# Learned estimates of DFT results for materials that may not exist

AlPSe2S2 in P222 / ML-r2SCAN+rVV10 / hole effective mass: 1.53 m0
InSrSe in R-3m, #166 / ML-r2SCAN+rVV10 / hole effective mass: 0.42 m0
FrAlO2 in Fd-3m, #227 / ML-r2SCAN meta-GGA / hole effective mass: 2.19 m0
C24H30N4NiO2 in P-1, #2 / ML-r2SCAN+rVV10 / hole effective mass: 15.2 m0
BaMgZn2O2S2 in P21 / ML-r2SCAN meta-GGA / hole effective mass: 1.52 m0
Co4InO8 in C2/m / ML-r2SCAN+U / hole effective mass: 3.14 m0
C10Br10I2B2 in P-1, #2 / ML-r2SCAN+rVV10 / hole effective mass: 3.6 m0
AgMgScF6 in P-31c / ML-r2SCAN meta-GGA / hole effective mass: 7.8 m0
Ra2CuHgO4 in P4/mmm, #123 / ML-r2SCAN meta-GGA / hole effective mass: 0.63 m0
Tb3ReO7 in Amm2 / ML-r2SCAN meta-GGA / hole effective mass: 4.4 m0
AgCuCdSiTe4 in I-4 / ML-r2SCAN meta-GGA / hole effective mass: 0.49 m0
Cd2ZnMnO2S2 in P3m1, #156 / ML-r2SCAN meta-GGA / hole effective mass: 2.05 m0
SnSb2Te4 in R3m, #160 / ML-r2SCAN+rVV10 / hole effective mass: 0.191 m0
Ti4H2O4N2 in P2_1/c, #14 / ML-r2SCAN+rVV10 / hole effective mass: 1.60 m0
TcHBrCl6 in P1, #1 / ML-r2SCAN+rVV10 / hole effective mass: 12.7 m0
La5InIrAuSe11 in P2_1/c, #14 / ML-r2SCAN+rVV10 / hole effective mass: 1.62 m0
C6H4Cl2CuN2 in P2_1/c, #14 / ML-r2SCAN+rVV10 / hole effective mass: 7.8 m0
NaAl(CrO4)2 in C2/m, #12 / ML-r2SCAN meta-GGA / hole effective mass: 2.41 m0
SrCaMn2O6 in P2_1/m, #11 / ML-r2SCAN meta-GGA / hole effective mass: 2.74 m0
Bi14MoO24 in I4/m, #87 / ML-r2SCAN meta-GGA / hole effective mass: 3.8 m0
RbLiCa2F6 in C2/c, #15 / ML-r2SCAN meta-GGA / hole effective mass: 12.6 m0
Ge(HAsO3)2 in P-3m1, #164 / ML-r2SCAN+rVV10 / hole effective mass: 2.51 m0
K2AgPbBr5 in Cmc2_1, #36 / ML-r2SCAN+rVV10 / hole effective mass: 1.61 m0
Na2UGeO6 in P2_1/m, #11 / ML-r2SCAN+rVV10 / hole effective mass: 3.4 m0
Al2SiO5 in Cmcm, #63 / ML-r2SCAN meta-GGA / hole effective mass: 1.73 m0
AgV3O8 in P21/m / ML-r2SCAN meta-GGA / hole effective mass: 6.0 m0
CsIBr2 in R-3m / ML-r2SCAN+rVV10 / hole effective mass: 2.16 m0
KInH4 in Pnma, #62 / ML-r2SCAN meta-GGA / hole effective mass: 2.20 m0
Rb3AuO in P6_3/mmc, #194 / ML-r2SCAN+rVV10 / hole effective mass: 7.0 m0
TlAgV2O6 in C2/c, #15 / ML-r2SCAN meta-GGA / hole effective mass: 7.6 m0
RbPbScCl6 in P-31c / ML-r2SCAN+rVV10 / hole effective mass: 14.9 m0
K2InNpBr6 in R3 / ML-r2SCAN+rVV10 / hole effective mass: 13.0 m0